Estimates from a network trained on simulations for real and hypothetical materials (not simulated directly)

GaAs<sub>1−x</sub>Sb<sub>x</sub> (x = 0.0625)/ZnSe, pseudomorphic on GaAs(001) was studied in ML-HSE06 with spin–orbit coupling (remark: this method failed a lab check), where its valence band lineup (GaAs<sub>0.9375</sub>Sb<sub>0.0625</sub> measured from ZnSe) equals 1.0 eV.
the (01-13) Fe<sub>4</sub>NaN<sub>4</sub> surface (P-3m1) was studied in ML-DFT-r2SCAN, where its surface energy γ equals 1.1 J/m^2.
Within ML-DFT-HSE06, a-Si-Sb (16 at.% Sb, balance Si) (remark: a learned potential made the glass) is found to have an estimated electronic gap not counting tail states of 1.8 eV.
Within ML-DFT-r2SCAN, C3Bi2Se2 (C2/m) is found to have a bulk modulus K of 33 GPa.
Within ML-DFT-r2SCAN, the interface between Al<sub>3</sub>Co and ZrO<sub>2</sub> (remark: a learned potential made the glass) is found to have an unrelaxed work of separation of 1.9 J/m^2.
HfTl<sub>2</sub>O<sub>3</sub> (Pnma) was studied in ML-DFT-HSE06, where its estimated band-gap energy equals 2.6 eV.
Within ML-r²SCAN+rVV10, a dilute Ga solute in P (Cmce) is found to have a solution energy referenced to the solute's elemental chemical potential of 0.5 eV.
TaCu<sub>2</sub>TlS<sub>4</sub> (Ama2) was studied in ML-DFT-HSE06, where its electronic part of the relative permittivity (ε<sub>el</sub>) equals 5.6.
Within ML-r²SCAN+rVV10, cubic HfO<sub>2</sub> (110) grown on cubic NdN (100) (remark: this method failed a lab check) is found to have a work of separation of 1.9 J/m^2.
orthorhombic NiB (010) grown on orthorhombic NdBO<sub>3</sub> (101) was studied in ML-r²SCAN+rVV10 (remark: this method failed a lab check), where its work of separation equals 0.9 J/m^2.
a-SiYTaON (13.9 at.% Si, 12.1 at.% Y, 10.6 at.% Ta, 45 at.% O and 18.4 at.% N) was studied in an ML model of a learned potential, where its mass density equals 5.4 g/cm3.
Pnnm CaCl2(110) on Pm-3m LaAlO3(110) was studied in ML-r²SCAN+rVV10 with HSE06 band edges, where its valence band lineup (CaCl<sub>2</sub> measured from LaAlO<sub>3</sub>) equals -0.5 eV.
Within ML-r²SCAN and PBEsol+U, Zr<sub>3</sub>MgCs<sub>8</sub>Ge<sub>16</sub> (C222<sub>1</sub>) is found to have an electronic part of the relative permittivity (ε<sub>el</sub>) of 10.
amorphous La49Al21Si21Hf9 oxide was studied in ML-r²SCAN with HSE06's shift (remark: a learned potential made the glass; this method failed a lab check), where its estimated Tauc gap equals 5.9 eV.
the (100) SnC<sub>4</sub>Te<sub>4</sub> surface (I4/mcm) was studied in ML-r²SCAN+rVV10, where its surface energy γ equals 0.2 J/m^2.
Within ML-DFT-r2SCAN, Mg<sub>4</sub>NiTi (I4/mmm) is found to have a resistivity ρ at 300 K of 22 μΩ·cm.
Within ML-DFT-r2SCAN, ZrK<sub>2</sub>As<sub>2</sub> (P4<sub>2</sub>/mcm) is found to have an electronic part of the relative permittivity (ε<sub>el</sub>) of 6.5.
Within ML-DFT-r2SCAN, the (10-11) MoCa<sub>3</sub>O<sub>5</sub> surface (P6<sub>3</sub>/mmc) is found to have a surface energy γ of 1.1 J/m^2.
Within ML-r²SCAN+rVV10, cubic Au (100) grown on tetragonal Hf<sub>5</sub>Te<sub>4</sub> (110) (remark: this method failed a lab check) is found to have a work of separation of 1.7 J/m^2.
La2Mn2O7 (C2/m) was studied in ML-DFT-r2SCAN, where its ε(0) equals 15.
the (102) zirconia surface (Pnma) (from the bulk band edges) was studied in ML-DFT-r2SCAN, where its valence band maximum below the vacuum level equals 7.1 eV.
a-Si-H-P (20 at.% H and 19 at.% P, balance Si, 2.048 g/cm3) was studied in ML-DFT-r2SCAN (remark: a learned potential made the glass), where its low-frequency dielectric constant equals 12.
amorphous Al0.9Sn0.1O1.13N0.28 on GaP was studied in ML-r²SCAN with hybrid band edges (remark: a learned potential made the glass; this method failed a lab check), where its conduction band lineup (Al<sub>0.9</sub>Sn<sub>0.1</sub>O<sub>1.13</sub>N<sub>0.28</sub> measured from GaP) equals 0.6 eV.
the (100) half-Heusler RhScTe surface (from the bulk band edges) was studied in ML-DFT-r2SCAN, where its valence band maximum below the vacuum level equals 3.7 eV.
LaAl<sub>x</sub>Sc<sub>1−x</sub>O<sub>3</sub> (x = 0.5)/KTa<sub>x</sub>Nb<sub>1−x</sub>O<sub>3</sub> (x = 0.25), pseudomorphic on PbZrO<sub>3</sub>(001) was studied in an ML model of a dielectric-dependent hybrid with spin–orbit coupling (remark: this method failed a lab check), where its conduction band lineup (KTa<sub>0.25</sub>Nb<sub>0.75</sub>O<sub>3</sub> measured from LaAl<sub>0.5</sub>Sc<sub>0.5</sub>O<sub>3</sub>) equals -3.0 eV.
Within ML-r²SCAN with HSE06 band edges, substitutional vanadium on the Te site in Zn<sub>3</sub>MnTe<sub>4</sub> (Cm) (in the growth that favours it most) (remark: further charges may be stable) is found to have a formation energy (E<sub>F</sub> = E<sub>g</sub>/2) of 2.8 eV.
Fm-3m Ag(110) on P63mc BeO(11-20) was studied in ML-r²SCAN+rVV10 with HSE06 band edges (remark: this method failed a lab check), where its Φ<sub>Bn</sub> equals 4.7 eV.
Within ML-r²SCAN+rVV10, hexagonal GdInO<sub>3</sub> (10-10) grown on cubic KHgF<sub>3</sub> (110) (remark: this method failed a lab check) is found to have a work of separation of 1.6 J/m^2.
Cr<sub>3</sub>Mn<sub>3</sub>S<sub>8</sub> (C2/m) was studied in ML-r²SCAN+U (remark: without LO-TO splitting), where its highest phonon wavenumber at q = 0 (without LO–TO splitting) equals 360 cm⁻¹.
Ni<sub>2</sub>In on Ge (110) was studied in ML-DFT-r2SCAN, where its interfacial energy equals 0.0 J/m^2.
Within ML-DFT-r2SCAN, the (110) AgZr<sub>3</sub>C surface (Pm-3m) is found to have a surface energy γ of 2.2 J/m^2.
Within ML-DFT-r2SCAN, Pd in dilute solid solution in zirconium (P6<sub>3</sub>/mmc) is found to have a solution energy referenced to the solute's elemental chemical potential of -0.5 eV.